Rough figures, taken from calculations and perturbed at random

We ran approximate r2SCAN meta-GGA on vacancy-mediated P diffusion on the Si sublattice in 3C-silicon carbide (F-43m, no. 216) (singly positive) (remark: In r2SCAN the search met a form with two or more host atoms on other elements' sites, 3.4 eV under the path's top; The program warned of excitonic_instability at the lowest form or on the highest hop, so an electronic state may not be the lowest; At the highest saddle the closed shell isn't the lowest electronic state; If the spin changes on the way, to 2 unpaired electrons, the barrier in r2SCAN could be as low as 5.68 eV; If the spin changes on the way, to 2 unpaired electrons, the barrier in HSE06 could be as low as 6.40 eV) and found that its migration barrier (in all three dimensions) is 6.37 eV. We ran approximate r2SCAN meta-GGA on Br interstitial migration in wurtzite aluminum nitride (P63mc, no. 186) (singly positive) (remark: In r2SCAN another form that isn't compact lies up to 0.2 eV below the one that the barrier counts from) and found that its migration barrier (in all three dimensions) is 1.27 eV. We ran approximate HSE06 hybrid DFT on Co migration by the interstitial mechanism in Al2O3 (R-3c) (corundum, charge +3) (remark: At the highest saddle the closed shell isn't the lowest electronic state; If the spin changes on the way, to 4 unpaired electrons, the barrier in r2SCAN in the smaller cell could be as low as 4.15 eV; If the spin changes on the way, to 2 unpaired electrons, the barrier in r2SCAN could be as low as 3.87 eV; If the spin changes on the way, to 2 unpaired electrons, the barrier in HSE06 could be as low as 3.60 eV) and found that its migration barrier (along [0 0 1]) is 4.89 eV. We ran approximate HSE06 hybrid DFT on Hf migration by the interstitial mechanism in SnO (P4/nmm) (tetragonal, charge +2) (remark: r2SCAN's barrier changed by +0.37 eV from the smaller supercell to the larger, so it may not be converged in the cell's size; In r2SCAN a form with the displaced host atom further from the guest, or the host further rearranged, lies up to 0.5 eV below the lowest compact form) and found that its migration barrier (within the (0 0 1) plane) is 2.73 eV.